Estimated by a model fitted to DFT

CaO(100) with a V3Sn(110) overlayer by estimated r2SCAN+rVV10 (remark: this method failed a lab check: work of separation) => work of separation per unit area 1.9 J m-2
P-6m2 NbN(10-10) on P6/mmm ScB2(11-20) by estimated r2SCAN+rVV10 => work of separation per unit area 2.8 J m-2
RbSmSe2(10-14) with an InF3(10-14) overlayer by estimated r2SCAN+rVV10 => work of separation per unit area 1.1 J m-2
MgAl2Se4(0001) with a SrY2O4(101) overlayer by estimated r2SCAN+rVV10 => work of separation per unit area 0.3 J m-2
RuO2(110)/W(110) interface by estimated r2SCAN+rVV10 (remark: this method has passed no lab check, and failed one on pairs that react) => interface separation energy 4.1 J m-2
Pm-3m HoRh(111) on R-3c Al2O3(0001) by estimated r2SCAN+rVV10 (remark: this method failed a lab check: work of separation) => work of separation per unit area 3.1 J m-2
NiSb(10-10) with an YGe(010) overlayer by estimated r2SCAN+rVV10 => work of separation per unit area 1.6 J m-2
Au(111) with a NdHg(100) overlayer by estimated r2SCAN+rVV10 => work of separation per unit area 2.9 J m-2
NdTe(100) with a CoSi(100) overlayer by estimated r2SCAN+rVV10 => work of separation per unit area 2.2 J m-2
BP(110) with a cubic TaN(100) overlayer by estimated r2SCAN+rVV10 (remark: this method failed a lab check: work of separation) => work of separation per unit area 2.5 J m-2
CaSnO3(001)/Be(0001) interface by estimated r2SCAN+rVV10 (remark: this method failed a lab check: a work of adhesion's change between two substrates) => interface separation energy 2.6 J m-2
AgAlS2(101) with a Hf(0001) overlayer by estimated r2SCAN+rVV10 (remark: this method failed a lab check: work of separation) => work of separation per unit area 2.6 J m-2
R-3m TlSbTe2(0001) on I-42d AgGaTe2(101) by estimated r2SCAN+rVV10 => work of separation per unit area 0.4 J m-2
R3c Ag3AsSe3(11-20) on R-3m RbErO2(10-14) by estimated r2SCAN+rVV10 => work of separation per unit area 0.8 J m-2
Sc2Si2O7(010) with a BAs(110) overlayer by estimated r2SCAN+rVV10 => work of separation per unit area 0.5 J m-2
Co2FeGa(100) with an Ir2P(110) overlayer by estimated r2SCAN+rVV10 => work of separation per unit area 4.3 J m-2
HoHg(111) with a Hf5Si3(0001) overlayer by estimated r2SCAN+rVV10 => work of separation per unit area 2.9 J m-2
SiO2(100) (P41212) with an InGaAs2(100) [zincblende (110)] overlayer by estimated r2SCAN+rVV10 => work of separation per unit area 1.6 J m-2
Ir(111) on MgTiO3(10−14) (ilmenite structure) by estimated r2SCAN+rVV10 (remark: this method failed a lab check: a work of adhesion's change between two substrates) => interface separation energy 1.2 J m-2
TaNi2(001) with a HoTl(110) overlayer by estimated r2SCAN+rVV10 => work of separation per unit area 3.4 J m-2
ThTe(110) with a NdPt2(110) overlayer by estimated r2SCAN+rVV10 => work of separation per unit area 2.9 J m-2
Pm-3m Cu3Au(110) on Pm-3m LaAlO3(110) by estimated r2SCAN+rVV10 (remark: this method failed a lab check: work of separation) => work of separation per unit area 1.5 J m-2
PdGe(011) with a PtSi(100) overlayer by estimated r2SCAN+rVV10 => work of separation per unit area 2.8 J m-2
6H SiC(0001)B with a Ti2AlN(0001) overlayer by estimated r2SCAN+rVV10 (remark: this method failed a lab check: work of separation) => work of separation per unit area 6.2 J m-2
PrMg2(110) with an Y5Ge3(10-10) overlayer by estimated r2SCAN+rVV10 => work of separation per unit area 2.2 J m-2
KCl(110) with a ScGe2(010) overlayer by estimated r2SCAN+rVV10 (remark: this method failed a lab check: work of separation) => work of separation per unit area 0.4 J m-2
KInTe2(211) with a Pt(111) overlayer by estimated r2SCAN+rVV10 (remark: this method failed a lab check: work of separation) => work of separation per unit area 1.5 J m-2
In(101) with a PrMg(111) overlayer by estimated r2SCAN+rVV10 => work of separation per unit area 2.1 J m-2
SnSe(010) (Cmcm) with a SiC(110) (F-43m) overlayer by estimated r2SCAN+rVV10 => work of separation per unit area 1.3 J m-2
ZrGe2(010) with a ZrTe(11-20) overlayer by estimated r2SCAN+rVV10 => work of separation per unit area 2.3 J m-2
rhombohedral Al2O3(0001) with a CaS(100) overlayer by estimated r2SCAN+rVV10 => work of separation per unit area 1.4 J m-2
Pm-3m ScPt3(100) on Cmcm Sr2Ta2O7(010) by estimated r2SCAN+rVV10 (remark: this method failed a lab check: work of separation) => work of separation per unit area 1.3 J m-2